Approximate values from a learned model for possibly hypothetical materials

We ran ML-DD-RSH-CAM on Mg on In's site in InAlN2 [Pna21] (remark: further charges may be stable) and found that its transition level above valence band (0/-1) is 0.8 eV. We ran ML-r2SCAN+rVV10 on a film of Al(111) on LiCl(110) (remark: this method failed a lab check) and found that its work of separation is 0.3 J/m².